These calculated values have been blurred a little, so none is exact

## monoclinic HfO2, S on O's site next to Si on Hf's site
approximate HSE06 results
remark: the host may rearrange around S_O–Si_Hf(+8); S_O–Si_Hf(+8) may not be converged; S_O–Si_Hf(+4) has rearranged away from the named sites; a level of S_O–Si_Hf may be missing
+8/+4 level below the conduction band minimum: 5.19 eV

## wurtzite AlN, Si at a site normally held by Al and the Hf-on-Al substitution on neighbouring sites
approximate HSE06 results
ε(+2/+1) measured down from the conduction band edge: 1.37 eV